# A fitted model's guesses (not calculations)

- KBa$_2$NbO$_6$ [C2/c, #15]: ML-r2SCAN+rVV10 formation energy per atom -2.68 eV atom⁻¹
- In$_4$Zn$_2$Cu$_3$ [P2$_1$/m, #11]: ML-r2SCAN formation energy per atom -0.01 eV atom⁻¹